To the reader: each result here is what a machine-learned model estimates the named functional would give, not a calculation or measurement. Some random noise has been added.

Next is Nb at a site normally held by Ge and substitutional Mg on the Si site in adjacent positions in the SiGe, ordered as zinc blende (the real alloy is random) lattice, where ML-HSE06 puts the complex binding energy (sum of the two neutral formation energies minus that of the neutral pair) at 1.87 eV.
ML-HSE06 predicts the pair stabilization energy (energy saved by combining two neutral defects into a neutral complex) for the Sb-on-Ge substitution with Y substituting for Si as its nearest neighbour in SiGe to be 1.7 eV.
We consider the F_Si substitutional defect as a nearest neighbour of one Fe atom in an interstitial position in Si, for which the ML-HSE06 neutral binding energy (referenced to the two isolated neutral defects, positive if pairing is favoured) is 2.5 eV.
If ML-HSE06 is used for substitutional Al on the Si site paired with interstitial Na at nearest-neighbour distance in SiGe, ordered as zinc blende (the real alloy is random), the resulting defect-pair binding energy (all species neutral, positive for attraction) is about 1.5 eV.
Note that the ML-HSE06 complex binding energy (sum of the two neutral formation energies minus that of the neutral pair) for an interstitial Ti atom paired with a vacant lattice site at nearest-neighbour distance in Ge (Fd-3m) is 3.1 eV.
We report the ML-HSE06 interstitial-to-cluster binding energy for a single Hf interstitial bound to a vacancy whose nearest neighbours include one Mg in germanium (remark: all defects neutral) as 3.0 eV.
The short answer is that the ML-HSE06 binding energy for a single F interstitial as a nearest neighbour of Ru substituting for Ge in SiGe (F-43m) (remark: all defects neutral) is 0.9 eV.
Q: What is the ML-HSE06 defect-pair binding energy for a complex of Cd at a site normally held by Ge and the C_Si substitutional defect at nearest-neighbour separation in SiGe, ordered as zinc blende (the real alloy is random) (remark: all defects neutral)? A: about 1.0 eV.
ML-HSE06 | the Si_Ge substitutional defect and Al at an interstitial site side by side in germanium | binding energy (separated minus paired, all defects neutral) | 0.5 eV
